Neural-network predictions for possibly hypothetical materials (not calculations).

formula & symmetry & theory & lowest plasmon energy [eV] \\
\hline
tantalum indium boride (Ta$_{3}$InB$_{2}$) & P6$_{3}$/mmc & ML-r²SCAN & 19.5 \\
SrLa₂CeSe₄ & P2/m & ML-r²SCAN+rVV10 & 11.8 \\
intermetallic CoPdSn$_{2}$ & Pmc2$_{1}$ & ML-r²SCAN & 14.8 \\
strontium magnesium germanide (Sr$_{2}$Mg$_{3}$Ge$_{4}$) & Cmce & ML-r²SCAN & 13.3 \\
La$_{3}$GeSe$_{2}$ & Immm & ML-r²SCAN+rVV10 & 9.1 \\
intermetallic Cu$_{8}$AgPd$_{3}$ & P2/m & ML-r²SCAN & 8.9 \\
SrCaPdAl & Pm & ML-r²SCAN & 7.9 \\
HfTi2CoCu2In3 & Amm2 & ML-r²SCAN & 14.0 \\
calcium aluminum copper silicide (CaAlCuSi$_{3}$) & Fmmm & ML-r²SCAN & 15.4 \\
intermetallic Sc$_{2}$InSn$_{3}$ & I4$_{1}$/amd & ML-r²SCAN & 14.0 \\
Zr$_{5}$As$_{2}$Si$_{2}$ & Cmce & ML-r²SCAN & 18.2 \\
intermetallic Zr$_{2}$Mn$_{2}$IrRu$_{2}$ & P6$_{3}$/mmc & ML-r²SCAN & 12.3 \\